Within ML-r²SCAN+U, a (010)-oriented surface of monoclinic MgP4O11 in P21/c (from the bulk band edges) is found to have an ionization potential of 9.84 eV.

Mn8Ni4Sn3Au3 in P-1 was studied in ML-r2SCAN meta-GGA, where its estimated electronic band gap equals 0.00 eV.